Estimated by a model fitted to DFT

Calculations on Pnma Ir3Si4(100) on Pnnm CaBr2(100) with surrogate r²SCAN+rVV10 (remark: this method failed a lab check: work of separation) yield a work of separation per unit area of 0.47 J m-2. With surrogate r²SCAN+rVV10, we obtain for I-42d SiO2(101) on P-3m1 CaCd2Sb2(01-11) a work of separation per unit area of 2.11 J m-2. With surrogate r²SCAN+rVV10, we obtain for cubic aluminum(111) on top of cubic copper(100) a work of separation per unit area of 3.19 J m-2. With surrogate r²SCAN+rVV10, we obtain for Pm-3m Ti3AlN(110) on Pnma PtSi(101) a work of separation per unit area of 4.04 J m-2. With surrogate r²SCAN+rVV10, we obtain for cubic TbZn(110) on top of orthorhombic barium zinc fluoride (010) (remark: this method failed a lab check: work of separation) a work of separation per unit area of 0.92 J m-2. With surrogate r²SCAN+rVV10, we obtain for tungsten(111) (Im-3m) on top of cubic NbIr3(110) a work of separation per unit area of 6.52 J m-2. Calculations on cubic MgAu(110) on top of tetragonal pentatungsten trisilicide (100) with surrogate r²SCAN+rVV10 yield a work of separation per unit area of 2.02 J m-2. With surrogate r²SCAN+rVV10, we obtain for R-3c LaCuO3(11-20) on Pm-3m Sc3InN(110) a work of separation per unit area of 5.1 J m-2.